formula, space group, functional, refractive index at 589 nm (along c)
Sn2Te3Se10, I41/acd, ML-r2SCAN shifted to the HSE06 gap, 4.31
Fr11MgGa3F22, P-1, ML-r2SCAN shifted to the HSE06 gap, 1.55
monoclinic TlErSe2, C2/m, ML-r2SCAN+rVV10 shifted to the HSE06 gap, 3.05
trigonal RbLiFe2I8, P-3, ML-r2SCAN+U+rVV10 shifted to the HSE06 gap, 2.55
triclinic Na2Mn6NiBO18, P-1, ML-r2SCAN+U+rVV10 shifted to the HSE06 gap, 2.37
orthorhombic Na4Hf9Ag8O24, Cmc21, ML-r2SCAN+U shifted to the HSE06 gap, 2.10
BaNa2Li2LaF16, P-4m2, ML-r2SCAN shifted to the HSE06 gap, 1.64
Cs2AgMnF6, I4/mmm, ML-r2SCAN+U shifted to the HSE06 gap, 1.68
monoclinic KPtAsS2, P21, ML-r2SCAN shifted to the HSE06 gap, 3.01
orthorhombic CsRb2PtO4, Immm, ML-r2SCAN shifted to the HSE06 gap, 1.96
tetragonal Cs2KCd2Cl7, I4/mmm, ML-r2SCAN+rVV10 shifted to the HSE06 gap, 1.75
tetragonal Rb3Zn2HF6, I4/mmm, ML-r2SCAN shifted to the HSE06 gap, 1.54
tetragonal K2ZnB4Sb4H20, I41/a, ML-r2SCAN shifted to the HSE06 gap, 1.99
trigonal CsRbCrF6, P3m1, ML-r2SCAN shifted to the HSE06 gap, 1.53
monoclinic SiBS3, P21/c, ML-r2SCAN+rVV10 shifted to the HSE06 gap, 2.31
orthorhombic Gd2SnS5, Pbam, ML-r2SCAN shifted to the HSE06 gap, 3.16
tetragonal Au4SnS2F4, P4/mnc, ML-r2SCAN+rVV10 shifted to the HSE06 gap, 2.50
trigonal RbBi2Cl6, P-31m, ML-r2SCAN+U+rVV10 shifted to the HSE06 gap, 1.94
tetragonal CsIrCl2F, I4/mmm, ML-r2SCAN+rVV10 shifted to the HSE06 gap, 2.08
orthorhombic Pr2Nd2VBi2IrO16, Cmmm, ML-r2SCAN shifted to the HSE06 gap, 2.78
orthorhombic Li6AcSb3, Immm, ML-r2SCAN+rVV10 shifted to the HSE06 gap, 4.01
trigonal CsAu3S2, P-3m1, ML-r2SCAN+rVV10 shifted to the HSE06 gap, 2.40
Rb4NpAc3S8, R-3m, ML-r2SCAN+rVV10 shifted to the HSE06 gap, 2.06
orthorhombic TlHGeO2, Pnna, ML-r2SCAN shifted to the HSE06 gap, 2.10
K3LaW3C3O18, Ama2, ML-r2SCAN shifted to the HSE06 gap, 1.82
rhombohedral LaZnAsO, R-3m, ML-r2SCAN shifted to the HSE06 gap, 3.22
RbYZnTe3, Cmcm, ML-r2SCAN+rVV10 shifted to the HSE06 gap, 2.89
orthorhombic CaSbN2I, Cmcm, ML-r2SCAN shifted to the HSE06 gap, 2.55
orthorhombic CoAsTe, Pbca, ML-r2SCAN shifted to the HSE06 gap, 5.71
LaCrTeO6, P312, ML-r2SCAN shifted to the HSE06 gap, 1.93
tetragonal ZnGa2Te4, I-42m, ML-r2SCAN+rVV10 shifted to the HSE06 gap, 3.61
CsYHf2O6, P-31m, ML-r2SCAN shifted to the HSE06 gap, 1.76